tetragonal CFeLaN (P4/nmm, No. 129) by ML-r2SCAN meta-GGA → average linear thermal expansivity at room temperature 8.8 ×10⁻⁶ K⁻¹
orthorhombic O8Sn3Zr (Pmmm, No. 47) by ML-r2SCAN, quasi-harmonic to first order → mean linear thermal expansion coefficient at room temperature from r2SCAN 3.3 ×10⁻⁶ K⁻¹
hexagonal LiSiZn (P-6m2, No. 187) by ML-r2SCAN meta-GGA → average linear thermal expansivity at room temperature 21.2 ×10⁻⁶ K⁻¹
Bi2CuCoO6 (Pnma) by ML-r2SCAN+U → average linear thermal expansivity at room temperature 8.3 ×10⁻⁶ K⁻¹
monoclinic Ag3N9P3Sr2Ta (C2/c, No. 15) by ML-r2SCAN meta-GGA → average linear thermal expansivity at room temperature 7.7 ×10⁻⁶ K⁻¹
orthorhombic Mg16PS15 (Fmm2, No. 42) by ML-r2SCAN+rVV10, quasi-harmonic to first order → mean linear thermal expansion coefficient at room temperature from r2SCAN 5.6 ×10⁻⁶ K⁻¹
tetragonal Cu2HgSn4 (I41/a, No. 88) by ML-r2SCAN meta-GGA → average linear thermal expansivity at room temperature 19.6 ×10⁻⁶ K⁻¹
monoclinic Mg2Ni2PtSe8 (P21/m, No. 11) by ML-r2SCAN+rVV10 → average linear thermal expansivity at room temperature 10.1 ×10⁻⁶ K⁻¹
triclinic Al7Ir8La3Rh8Y3 (P1, No. 1) by ML-r2SCAN, quasi-harmonic to first order → mean linear thermal expansion coefficient at room temperature from r2SCAN 8.2 ×10⁻⁶ K⁻¹
hexagonal Al3Ir (P63/mmc, No. 194) by ML-r2SCAN meta-GGA → average linear thermal expansivity at room temperature 8.6 ×10⁻⁶ K⁻¹
Tm15Al3Ga2Si2C3 (Pm-3m) by ML-r2SCAN, quasi-harmonic to first order → mean linear thermal expansion coefficient at room temperature from r2SCAN 8.7 ×10⁻⁶ K⁻¹
rhombohedral Ca3O8V2 (R-3m, No. 166) by ML-r2SCAN+rVV10, quasi-harmonic to first order → mean linear thermal expansion coefficient at room temperature from r2SCAN 13.8 ×10⁻⁶ K⁻¹
tetragonal O8Pd2SiTi (I-4m2, No. 119) by ML-r2SCAN, quasi-harmonic to first order → mean linear thermal expansion coefficient at room temperature from r2SCAN 5.1 ×10⁻⁶ K⁻¹
Sc3Ti2Al18 (R3) by ML-r2SCAN meta-GGA → average linear thermal expansivity at room temperature 12.3 ×10⁻⁶ K⁻¹
Sc5Ti3N8 (R-3m) by ML-r2SCAN meta-GGA → average linear thermal expansivity at room temperature 7.4 ×10⁻⁶ K⁻¹
monoclinic Cu8P12Ti7W (Pm, No. 6) by ML-r2SCAN meta-GGA → average linear thermal expansivity at room temperature 11.7 ×10⁻⁶ K⁻¹
monoclinic C2Li2MgSi (C2/c, No. 15) by ML-r2SCAN meta-GGA → average linear thermal expansivity at room temperature 12.0 ×10⁻⁶ K⁻¹
tetragonal Ag4BiPd3 (I4/mmm, No. 139) by ML-r2SCAN, quasi-harmonic to first order → mean linear thermal expansion coefficient at room temperature from r2SCAN 18.9 ×10⁻⁶ K⁻¹
orthorhombic Ru3S5Se (P212121, No. 19) by ML-r2SCAN meta-GGA → average linear thermal expansivity at room temperature 7.0 ×10⁻⁶ K⁻¹
NiN2 (Pa-3) by ML-r2SCAN meta-GGA → average linear thermal expansivity at room temperature 9.6 ×10⁻⁶ K⁻¹
Ca3Rh7C2 (R-3m) by ML-r2SCAN, quasi-harmonic to first order → mean linear thermal expansion coefficient at room temperature from r2SCAN 9.8 ×10⁻⁶ K⁻¹
rhombohedral MgN2Ti (R32, No. 155) by ML-r2SCAN, quasi-harmonic to first order → mean linear thermal expansion coefficient at room temperature from r2SCAN 10.8 ×10⁻⁶ K⁻¹
tetragonal HfO6Pt2 (P42/mnm, No. 136) by ML-r2SCAN, quasi-harmonic to first order → mean linear thermal expansion coefficient at room temperature from r2SCAN 2.5 ×10⁻⁶ K⁻¹
orthorhombic Mg3Nb2O8 (Cmce, No. 64) by ML-r2SCAN, quasi-harmonic to first order → mean linear thermal expansion coefficient at room temperature from r2SCAN 7.6 ×10⁻⁶ K⁻¹
triclinic Ca2Hf2Mg4O12V (P-1, No. 2) by ML-r2SCAN, quasi-harmonic to first order → mean linear thermal expansion coefficient at room temperature from r2SCAN 9.4 ×10⁻⁶ K⁻¹
Pd2Sb (Fm-3m) by ML-r2SCAN meta-GGA → average linear thermal expansivity at room temperature 13.9 ×10⁻⁶ K⁻¹
BaDyYSe4 (P2/m) by ML-r2SCAN, quasi-harmonic to first order → mean linear thermal expansion coefficient at room temperature from r2SCAN 11.5 ×10⁻⁶ K⁻¹
orthorhombic FePt2Sm2 (Immm, No. 71) by ML-r2SCAN, quasi-harmonic to first order → mean linear thermal expansion coefficient at room temperature from r2SCAN 11.3 ×10⁻⁶ K⁻¹
Sb5Te4 (C2/m) by ML-r2SCAN meta-GGA → average linear thermal expansivity at room temperature 18.1 ×10⁻⁶ K⁻¹
rhombohedral Ge4Mg3ScZn3 (R-3m, No. 166) by ML-r2SCAN, quasi-harmonic to first order → mean linear thermal expansion coefficient at room temperature from r2SCAN 17.0 ×10⁻⁶ K⁻¹
tetragonal As2CaFeMn (I-4m2, No. 119) by ML-r2SCAN+rVV10 → average linear thermal expansivity at room temperature 14.8 ×10⁻⁶ K⁻¹
orthorhombic P2TaTi (Fmmm, No. 69) by ML-r2SCAN meta-GGA → average linear thermal expansivity at room temperature 7.3 ×10⁻⁶ K⁻¹